Estimates from a network trained on simulations for known or invented materials (not simulated directly).

Formula & Symmetry & Method & VB1–VB2 splitting [eV] \\
\hline
monoclinic NaLi5Cl6 & C2/m, #12 & ML-r2SCAN & 0.005 \\
cubic Tl2AgInF6 & Fm-3m, #225 & ML-r2SCAN & 0.000 \\
CaSi2B2O8 & P-1 & ML-r2SCAN & 0.099 \\
monoclinic Si16OS31 & C2, #5 & ML-r2SCAN & 0.010 \\
monoclinic Lu12Zr11PO41N & Cm, #8 & ML-r2SCAN & 0.021 \\
trigonal RbInSnF6 & P312, #149 & ML-r2SCAN+rVV10 & 2.244 \\
monoclinic Sr3AgGeAuS4 & C2/c, #15 & ML-r2SCAN & 0.177 \\
CsTeF5 & Pnma & ML-r2SCAN & 0.002 \\
orthorhombic Ca2NaSbS4 & Fmm2, #42 & ML-r2SCAN & 0.949 \\
orthorhombic RbK4GaO4 & Pbca, #61 & ML-r2SCAN & 0.000 \\
monoclinic C10H10N2O2Cr & Cc, #9 & ML-r2SCAN+rVV10 & 0.000 \\
cubic SbNOF6 & Pa-3, #205 & ML-r2SCAN+rVV10 & 0.000 \\
monoclinic SrZnV2O7 & P21/c, #14 & ML-r2SCAN & 0.001 \\
monoclinic Ba3CeTh2P6 & C2/m, #12 & ML-r2SCAN+rVV10 & 0.000 \\
ZnScF5 & C2/c & ML-r2SCAN & 0.177 \\
monoclinic vanadium pentoxide & C2/c, #15 & ML-r2SCAN & 0.095 \\
orthorhombic Sr6CdTeO10 & C2221, #20 & ML-r2SCAN & 0.004 \\
monoclinic SrCa2S6O15 & C2/c, #15 & ML-r2SCAN+rVV10 & 0.001 \\
rhombohedral HfNF & R-3m, #166 & ML-r2SCAN & 1.124 \\
Rb(H3PO4)(H2PO4) & P21/c & ML-r2SCAN & 0.000 \\
PbOF2 & Pnna & ML-r2SCAN & 0.001 \\
orthorhombic CdZnSc4O8 & Cmce, #64 & ML-r2SCAN & 0.050 \\
RbCoO2 & R-3m & ML-r2SCAN+U & 0.146 \\
hexagonal KRb3LiSCl9 & P63mc, #186 & ML-r2SCAN+rVV10 & 0.001 \\